Rough figures, taken from calculations and perturbed at random

Within approximate HSE06, the +2 state of Pt atom at an interstitial site in 4H-SiC is found to have a diffusion barrier (within the (0 0 1) plane) of 2.45 eV.
Within approximate HSE06, Au substituting for Si as a nearest neighbour of an extra Si atom between lattice sites in diamond cubic Si (remark: Au_Si–Si_i(+1) has rearranged away from the named sites) is found to have a binding energy (attraction positive) for Au_Si(-1) + Si_i(+2) → Au_Si–Si_i(+1) of 3.14 eV.
A C_Al substitution next to calcium on the aluminum site in α-Al2O3 was studied in approximate HSE06, where its binding energy of the pair in charge state -2 equals 0.43 eV.
The 1NN complex of N on the O sublattice with N at a site normally held by O in HfO2 [Pca21] was studied in approximate HSE06, where its ε(+1/-2) − E_V equals 2.8 eV.
Within approximate HSE06, a Hf atom occupying a Si site next to an extra, interstitial O atom in alpha-quartz SiO2 [P3221] is found to have a position of the 0/-1 level above the VBM of 3.67 eV.
Within approximate HSE06, Si occupying one N site directly beside Si occupying one N site in beta-Si3N4 is found to have a binding energy when E_F lies at the valence band's top of -0.8 eV.
Within approximate HSE06, Ga on Zr's site next to Hf on Zr's site in monoclinic ZrO2 is found to have a defect-pair binding energy for Ga_Zr(0) + Hf_Zr(0) → Ga_Zr–Hf_Zr(0) of -0.49 eV.
The nearest-neighbour pair of a single F interstitial and the Mg_In substitutional defect in bixbyite In2O3 [Ia-3] was studied in approximate HSE06 (remark: Mg_In–F_i(0) can rearrange into a lower defect; Mg_In–F_i can rearrange into a lower defect; F_i can rearrange into a lower defect), where its binding energy (positive if they attract) (Mg_In(0) + F_i(0) → Mg_In–F_i(0)) equals 0.59 eV.